Within ML-r²SCAN+rVV10, Cs₃RbLu₄Si₄Se₁₆ [P2/m] is found to have an estimated E_gap of 2.26 eV.
Y₃ScS₆ [R3̄] was studied in ML-r²SCAN, where its high-frequency dielectric constant ε_∞ (r2SCAN) equals 5.59.
The (100) surface of InTi2S4 [Fd-3m] was studied in ML-r²SCAN+rVV10, where its surface formation energy equals 0.62 J m-2.
The (111̄) surface plane of Zn₂Sn₂SbAs₃ [C2] (from the bulk band edges) was studied in ML-r²SCAN, where its E_vac − E_VBM equals 4.79 eV.
Within ML-HSE06 + SOC, In0.375Ga0.625As0.5625P0.4375/AlAs on InP(110) (remark: this method failed a lab check) is found to have a conduction band discontinuity ΔE_c (positive if higher in AlAs) of 0.63 eV.
Within ML-r²SCAN, TaNi₂Al₃ [P4/mmm] is found to have an α_V/3 at 300 K of 9.5 ×10⁻⁶ K⁻¹.
Within ML-r²SCAN+rVV10 with HSE06 band edges, ML Sb₂Te₃ supported on Fe(110) (remark: this method failed a lab check) is found to have an n-type barrier height of -0.25 eV.
NbNiSi₂ [I4/mmm] was studied in ML-r²SCAN, where its K_0 equals 191 GPa.
Nb6C5 on InGaAs2(110) was studied in ML-r²SCAN with HSE06 band edges (remark: this method failed a lab check), where its n-type barrier height equals -0.20 eV.
The (010) surface plane of BaNi₂In₂ [C2/m] was studied in ML-r²SCAN, where its vacuum work function equals 3.35 eV.
the interface of AlₓGa₁₋ₓSb (x = 0.25) with InAs₁₋ₓPₓ (x = 0.25) (substrate: InP(001)) was studied in ML-HSE06 + SOC (remark: this method failed a lab check), where its valence band discontinuity ΔE_v (positive if higher in Al₀.₂₅Ga₀.₇₅Sb) equals 0.74 eV.
Sc₂InSe [C2/m] was studied in ML-r²SCAN+rVV10, where its ΔH_f equals -1.16 eV per atom.
Y₅FeTe₃Ir [Cmmm] was studied in ML-r²SCAN, where its ΔH_f equals -1.11 eV per atom.
Y₃TiPd₁₂ [P4/mmm] was studied in ML-r²SCAN, where its estimated E_gap equals 0.00 eV.
Within ML-r²SCAN, SrV₃Ag₈Ir₃₂ [P4/nmm] is found to have an unscreened plasma frequency of 3.99 eV.
Within ML-r²SCAN, the (100) surface of NpIr2Pt8Rh6 [Immm] is found to have a surface formation energy of 2.08 J m-2.
RhZn3Ga3 [R-3m] was studied in ML-r²SCAN, where its K_0 equals 101 GPa.
Within ML-r²SCAN, a dilute Sn solute in Zr [P6₃/mmc] is found to have an enthalpy of solution from the pure element of -1.29 eV.
The (320) surface plane of AsO₂F [Ama2] was studied in ML-r²SCAN+rVV10, where its E_vac − E_VBM equals 9.41 eV.
Within ML-HSE06 + SOC, the interface of Zn₀.₁₂₅Cd₀.₁₈₇₅Mg₀.₆₈₇₅Te with CdS₁₋ₓTeₓ (x = 0.9375) (substrate: InSb(001)) (remark: this method failed a lab check) is found to have a valence band discontinuity ΔE_v (positive if higher in Zn₀.₁₂₅Cd₀.₁₈₇₅Mg₀.₆₈₇₅Te) of -0.39 eV.
Within ML-r²SCAN, an YIr₂ contact on Si(110) is found to have an interface energy E_int of -0.19 J m-2.
Within ML-r²SCAN+rVV10, the (0001) surface plane of Tl₂SrS₂ [R3̄m] is found to have an E_vac − E_VBM of 4.48 eV.
La₂O₂(SeO₄) [P4̄] was studied in ML-HSE06, where its estimated E_gap equals 5.17 eV.
P6/mmm YCo5(0001) on F-43m CuCl(110) was studied in ML-r²SCAN+rVV10 with HSE06 band edges (remark: this method failed a lab check), where its n-type barrier height equals 1.11 eV.
Within ML-r²SCAN+rVV10, a-(SnO₂)₀.₄₃(GeO₂)₀.₃₄₉(Ga₂O₃)₀.₁₆₃(SiO₂)₀.₀₅₈ (remark: a learned potential made the glass) is found to have a dens. of 5.33 g/cm3.
Within ML-r²SCAN+rVV10 with HSE06 band edges, a film of Mg₂SiO₄(100) (Pnma) on HfO₂(111) (Fm3̄m) is found to have a valence band discontinuity ΔE_v (positive if higher in Mg₂SiO₄) of 0.14 eV.
Within ML-r²SCAN, the (001) surface plane of Mg₂OSe [Pmmn] is found to have an E_vac − E_VBM of 5.54 eV.
Mn2Sn3O8 [C2/m] was studied in ML-r²SCAN+U, where its hole effective mass m_p* equals 5.0 mₑ.
ordered Ga₀.₈Al₀.₂ [R3̄] was studied in ML-r²SCAN, quasi-harmonic to first order, where its direction-averaged linear expansion coefficient α_L(300 K) computed with the r2SCAN functional equals 24.0 ×10⁻⁶ K⁻¹.
amorphous SiO2/HfO2 with an oxide layer of 75% Ga and 25% Hg was studied in ML-r²SCAN (remark: a learned potential made the glass; this method failed a lab check; the HfO2 is largely crystalline), where its V_t shift equals -0.292 V.
Within ML-HSE06, the (101̄1) surface plane of SnS₂ [P3̄m1] (from the bulk band edges) is found to have an E_vac − E_VBM of 7.18 eV.
YGeN₂ [P3̄] was studied in ML-r²SCAN, where its modulus of rigidity (G) equals 69 GPa.